amorphous SiO2/HfO2 interface modified by an oxide layer of 50 at.% Mg and 50 at.% V on a cation basis by ML-r2SCAN (remark: a learned potential made the glass; this method failed a lab check; the HfO2 is largely crystalline) -> threshold shift -0.202 V